Estimated by a model fitted to DFT

monoclinic HfO2, Te on O's site next to interstitial N | surrogate HSE06 (remark: shallow levels aren't counted) | E(+1/-1) − E_VBM: 2.84 eV